Estimates, from a fitted model

Columns: ML-estimated lattice constant c [nm]; ML-estimated indentation hardness [GPa]; ML-estimated T_m [kelvins]; ML-estimated shear modulus μ [gigapascals]
CaBa2P2 [I4/mmm]: 1.133 2.49 1600 19
trigonal Re3Br7S7 [No. 159]: 0.919 1.83 650 10
tetragonal Zn2V2SrO8 [No. 142]: 1.206 5.1 1300 32
Hf0.9Nb0.1B2 [P6/mmm]: 0.4480 20.2 3500 240
TmSi2C2 [P4/mbm]: 0.692 7.8 2300 100
Cd(AlH4)2 [P42nm]: 0.706 2.25 450 10
CsEuSe2 [R-3m]: 2.065 1.27 1400 16
tetragonal BeTe5Hg4 [No. 82]: 1.099 0.78 940 17